# Predictions of a model fitted to DFT (not calculations)

Cu2HfS3 in Cmc21
functional: ML-r²SCAN
bulk elastic modulus: 78 GPa

TaBiSbMo2O11 in Cc
functional: ML-r2SCAN+U
bulk elastic modulus: 108 GPa

Ra9Ge4O in I4/m
functional: ML-r2SCAN+rVV10
bulk elastic modulus: 24 GPa

ZnGa2Bi3 in P-31m
functional: ML-r²SCAN
bulk elastic modulus: 43 GPa